## triclinic InTaN3 [P1, #1]
ML-hybrid DFT (HSE06) results
predicted bandgap: 1.80 eV

## orthorhombic LaTbH2I4 [Immm, #71]
ML-hybrid DFT (HSE06) results
remark: 4f levels left out
predicted bandgap: 3.37 eV

## rhombohedral SrPd8Te6 [R-3, #148]
ML-hybrid DFT (HSE06) results
predicted bandgap: 0.00 eV

## Rb2SnPaSe4 [P2/m]
ML-hybrid DFT (HSE06) results
predicted bandgap: 1.65 eV

## orthorhombic EuNiO3 [Imma, #74]
ML-hybrid DFT (HSE06) results
predicted bandgap: 0.00 eV

## monoclinic HfTiNb7N7 [P2/m, #10]
ML-hybrid DFT (HSE06) results
predicted bandgap: 0.00 eV

## trigonal La7VN7O16F29 [P-3, #147]
ML-hybrid DFT (HSE06) results
predicted bandgap: 4.34 eV

## monoclinic Cd3Cr9TeS15 [Pm, #6]
ML-hybrid DFT (HSE06) results
predicted bandgap: 1.03 eV